Estimated by a model fitted to DFT

Crystal; Space group; System; Functional; Result
polar orthorhombic HfO2; Pca2_1; (In_Hf + V_O) complex; ML-predicted HSE06; binding energy of the complex for neutral pair from neutral constituents (energy released on pairing) 4.03 eV
AlN; -; (Si_Al + K_i) complex; ML-predicted HSE06; binding energy of the complex for neutral pair from neutral constituents (energy released on pairing) 1.62 eV
diamond cubic Si; Fd-3m; O on Si's site next to interstitial Be; ML-HSE06; binding energy of the complex for (O_Si-Be_i)^{-} formed from O_Si^{-} + Be_i^{0} (energy released on pairing) 1.89 eV
monoclinic ZrO2; -; (Ba_Zr + F_O) complex; estimated HSE06; binding energy of the complex for (Ba_Zr-F_O)^{-} formed from Ba_Zr^{2-} + F_O^{+} (energy released on pairing) 0.9 eV
monoclinic ordered Hf0.5Zr0.5O2; Pc; (La_Zr + Be_i) complex, ordered alloy; ML-estimated HSE06; binding energy of the complex for (La_Zr-Be_i)^{2+} formed from La_Zr^{0} + Be_i^{2+} (energy released on pairing) 0.25 eV
zircon-type HfSiO4; -; silicon self-interstitial next to a vanadium interstitial defect; ML-HSE06; binding energy of the complex for neutral pair from neutral constituents (energy released on pairing) 2.14 eV
alpha-quartz SiO2; -; (As_O + S_O) complex; estimated HSE06; binding energy of the complex for (As_O-S_O)^{3+} formed from As_O^{2+} + S_O^{+} (energy released on pairing) 1.11 eV
4H-SiC; -; aluminum incorporated on the carbon sublattice next to vanadium incorporated on the silicon sublattice; ML-HSE06; binding energy of the complex for EF = Ev + Eg/2 (energy released on pairing) 1.21 eV